| compound | symmetry | system | theory | effective mass of electrons [m_0] |
|---|---|---|---|---|
| CaNp2Ti2Ag3O12 | Cc | - | ML-r²SCAN | 9 |
| Cd(H<sub>2</sub>PO<sub>3</sub>)<sub>2</sub>·H<sub>2</sub>O | P-1, triclinic | - | ML-r²SCAN+rVV10 | 1.5 |
| K<sub>3</sub>P<sub>6</sub>N<sub>11</sub> | P4<sub>1</sub>32, cubic | - | ML-r²SCAN | 0.6 |
| Tl<sub>2</sub>Zr<sub>2</sub>O<sub>7</sub> | C2/m, monoclinic | - | ML-r²SCAN+U | 0.4 |
| KBe<sub>2</sub>Br<sub>5</sub> | C2, monoclinic | - | ML-r²SCAN+rVV10 | 0.4 |
| Sb<sub>3</sub>AsO<sub>6</sub> | C2, monoclinic | - | ML-r²SCAN | 1.0 |
| Rb2Li2HfS4 | C2/m | - | ML-r²SCAN+rVV10 | 0.6 |
| Li<sub>2</sub>CdMnO<sub>4</sub> | Pmn2<sub>1</sub>, orthorhombic | - | ML-r²SCAN+rVV10, without spin-orbit coupling, over all directions | 3 |
| SiB<sub>2</sub>S | I-42d, tetragonal | - | ML-r²SCAN | 0.4 |
| chromium antimony trisulfide (CrSbS<sub>3</sub>) | P2<sub>1</sub>/m, monoclinic | - | ML-r²SCAN+rVV10 | 1.0 |
| B3H15C3NCl2 | P-1 | - | ML-r²SCAN+rVV10 | 1.4 |
| Pr2O2Se | P-3m1 | - | ML-r²SCAN | 0.6 |
| C<sub>4</sub>H<sub>12</sub>ClN | P4/nmm, tetragonal | - | ML-r²SCAN+rVV10 | 1.0 |
| H10C11N3ClO4 | P2/c | - | ML-r²SCAN+rVV10 | 7 |
| CoSeF | P2/m, monoclinic | - | ML-r²SCAN | 1.0 |
| BaGe2NbN5 | P21/c | - | ML-r²SCAN+rVV10 | 1.3 |
| Ba3Ca2S10 | P-1 | - | ML-r²SCAN+rVV10 | 0.8 |
| C24H18N4O6PdSe2 | P-1 | - | ML-r²SCAN+rVV10 | 7 |
| Ca3InPSe3 | #160 | carriers: both | ML-HSE06 with spin-orbit coupling where it matters | 0.3 |
| C<sub>18</sub>H<sub>14</sub>F<sub>4</sub>I<sub>2</sub>N<sub>2</sub>S<sub>2</sub> | P-1, triclinic | - | ML-r²SCAN+rVV10 | 5 |
| Sr<sub>4</sub>Sb<sub>2</sub>S | P2<sub>1</sub>/m, monoclinic | - | ML-r²SCAN+rVV10 | 0.3 |
| AcBiO<sub>3</sub> | R3, rhombohedral | - | ML-r²SCAN | 1.3 |
| CeV<sub>4</sub>O<sub>12</sub> | Pbcn, orthorhombic | - | ML-r²SCAN | 27 |
| Ba<sub>3</sub>ScInSb<sub>4</sub> | Pmn2<sub>1</sub>, orthorhombic | - | ML-r²SCAN | 0.7 |
| Na<sub>3</sub>CePu<sub>2</sub>S<sub>6</sub> | C2/m, monoclinic | - | ML-r²SCAN | 17 |
| Sb10Pd3Pb2Br20 | P1 | - | ML-r²SCAN | 2.0 |
| C<sub>13</sub>H<sub>16</sub>N<sub>4</sub>O<sub>4</sub>Hf | P-1, triclinic | - | ML-r²SCAN+rVV10 | 7 |
| MgZn<sub>3</sub>Cd<sub>2</sub>W<sub>2</sub>O<sub>12</sub> | P-1, no. 2 | - | ML-r²SCAN+U | 1.1 |
| C<sub>11</sub>H<sub>17</sub>Br<sub>2</sub>LuY<sub>4</sub>OS | P-1, triclinic | - | ML-r²SCAN+rVV10 | 5 |
| ytterbium(II) iodide (YbI<sub>2</sub>) | P-3m1, trigonal | - | ML-r²SCAN+rVV10 | 0.6 |
| LiNpO2(TeO3)2 | P-1 | - | ML-r²SCAN+rVV10 | 10 |
| Fr<sub>6</sub>Rb<sub>9</sub>Li<sub>3</sub>IBr<sub>17</sub> | P4/nmm, tetragonal | - | ML-r²SCAN+rVV10 | 0.4 |